C12H18O7 (space group P-1); ML-r²SCAN+rVV10 shifted to the HSE06 gap; long-wavelength refractive index 1.59
WMgPbCaO6 (space group Pc); ML-r²SCAN+rVV10 shifted to the HSE06 gap; long-wavelength refractive index 2.2